Estimates only: a machine-learned model predicted what each named method would give, and no value below is a calculation or measurement. Some random noise has been added.

For the Ta(110)/corundum-type Al2O3(11-20) interface with an amount of C equivalent to 1/2 ML (remark: this method failed a lab check: a work of adhesion's change between two substrates), the ML-estimated r2SCAN+rVV10 relaxed work of separation (impurity left on the energetically preferred surface) is 1.6 J/m².
The table lists the ML-estimated r2SCAN segregation energy (negative when the best interface site is more stable than a site inside the semiconductor) for one C atom in an interstitial position in the interfacial region of Pt3Si (cementite type)/SiGe(110) (remark: an idealized interface) as -1.2 eV.
Entry for Nb(110)/B-ended CuAl2-type Ta2B(001) with 6.0 Zr atoms per square nanometre between film and substrate (remark: not checked against measurements): ML-estimated r2SCAN relaxed film-substrate work of separation = 2.12 J/m².
Modelling the Nb_B substitutional defect in the first coordination shell of a single N vacancy in BN (F-43m) with ML-estimated HSE06, one finds that the pair binding energy (neutral charge states, negative if unbound) is about 4.6 eV.
We consider Ni(001) bonded to rock salt-type TaN(001) with 3/4 ML of Cr in between (remark: not checked against measurements), for which the ML-estimated r2SCAN relaxed work of separation (impurity left on the energetically preferred surface) is about 3.9 J/m².
The ML-estimated r2SCAN prediction for the bulk-to-interface segregation energy of Zn substituting for Ge at the interface of Os on Ge(110) (remark: an idealized interface) is -1.1 eV.
The ML-estimated r2SCAN result for the interfacial work of separation (both surfaces relaxed, impurity retained by the one that binds it more strongly) of a layer of Ag(111) on a substrate of rock salt-type TiN(110) with an amount of H equivalent to 0.75 ML sandwiched between them (remark: not checked against measurements) is 0.7 J/m².
For the Ag interstitial held at a cluster of three Mg substituted next to a vacancy in silicon, ML-estimated HSE06 gives the trapping energy (energy released when the neutral cluster binds one more neutral interstitial) as about 3.5 eV.
Turning to Nb on the Si sublattice immediately neighbouring a single F interstitial in SiGe, the ML-estimated HSE06 association energy (energy released on pairing, with all species neutral) amounts to 1.9 eV.
What does ML-estimated HSE06 give for the interstitial detachment energy (cost of moving the added interstitial far from the cluster, all species neutral) of a single Se2V defect in Ge after capturing a single S interstitial? 3.01 eV.
The short answer is that the ML-estimated HSE06 capture energy (drop in energy on adding one neutral interstitial to the neutral cluster) for the vacancy-dopant cluster S4V in silicon with a single Ti interstitial attached is 0.98 eV.
In the case of the first-neighbour pair formed by Si at a site normally held by Ge and Cu at an interstitial site in Ge (Fd-3m), the neutral-pair binding energy from ML-estimated HSE06 is 0.1 eV.
The ML-estimated HSE06 result for the pair binding energy of the nearest-neighbour pair of vanadium on the W sublattice and one Zn atom in an interstitial position in bulk 2H-WSe2 (remark: all defects neutral) is 1.7 eV.
